Estimated by a model fitted to DFT

crystal, functional, remark, work of separation [J/m2]
Al4CO4(010)/monoclinic Ga2O3(100), estimated r2SCAN+rVV10, -, 0.92
rutile-type SnO2(110) covered by Zr(0001), estimated r2SCAN+rVV10, this method failed a lab check: a work of adhesion's change between two substrates, 4.62
YNi2(111)/CoGa3(001), estimated r2SCAN+rVV10, -, 3.5
Pbcn Mo2C(010) on Pm-3m YAg(110), estimated r2SCAN+rVV10, -, 3.6
Im-3m Fe(110) on I4/mmm Ca4As2O(101), estimated r2SCAN+rVV10, this method failed a lab check: work of separation, 1.68
YTaO4(001)/NaNO3(10-14), estimated r2SCAN+rVV10, -, 0.71
Mo3Si(110)/Cu3NbS4(110), estimated r2SCAN+rVV10, this method failed a lab check: work of separation, 2.75
LaMg(110)/Ni3Sn4(20-1), estimated r2SCAN+rVV10, -, 2.34
Pbcn Mo2C(101) on P63/mmc NbSe2(0001), estimated r2SCAN+rVV10, -, 2.39
Ti3AlN(100)/Cu2O(110), estimated r2SCAN+rVV10, this method failed a lab check: work of separation, 3.09
Fm-3m Al(100) on C2/m CoGe(001), estimated r2SCAN+rVV10, -, 3.58
LuRh2(100)/Nb3Si(100), estimated r2SCAN+rVV10, -, 4.58
TmIn3(111)/ZnGeAs2(101), estimated r2SCAN+rVV10, this method failed a lab check: work of separation, 1.13
Fd-3m PrPt2(110) on Fm-3m K2SiF6(110), estimated r2SCAN+rVV10, this method failed a lab check: work of separation, 0.77
ZrAl3(001)/Pt(111), estimated r2SCAN+rVV10, -, 5.1
Pm-3m TmMg(100) on I4/mmm Ba2ZrO4(001), estimated r2SCAN+rVV10, this method failed a lab check: work of separation, 1.44